According to ML-DFT-r2SCAN, the (110) Rh$_{3}$Pt$_{2}$Ru$_{3}$V$_{4}$Nb$_{4}$ surface (Pmn2$_{1}$) has a work function of 4.24 eV. At the ML-r2SCAN with HSE06 band edges level, V$_\text{Ba}$ in U$_{3}$Sr$_{2}$Ba$_{4}$As$_{9}$ (Cm) (growth conditions most conducive to defect formation) (remark: further charges may be stable) shows a formation energy with Fermi level in mid gap of 1.85 eV.